Estimates, from a fitted model

For each compound: ML-estimated highest zone-centre phonon frequency [THz]; ML-estimated ΔH_f [eV/atom]; ML-estimated melting temperature T_m [K]; ML-estimated bulk modulus K [GPa]; ML-estimated Debye temperature θ_D [K]
AgS2: 14 -0.09 857 59 240
Cd0.3Mg0.7B2: 23 -0.15 1836 145 820
CdY2Se2O2: 14 -2.57 1791 88 270
NdSrAsO: 12 -2.44 2055 72 290
ErTe2ClO5: 22 -1.98 1127 43.3 240
Pb0.55Sr0.45Se: 4.2 -1.30 1439 44.8 200
CuRbN2: 47 0.07 745 24.4 220
Al0.89Sn0.2B1.8: 27 -0.10 1561 154 720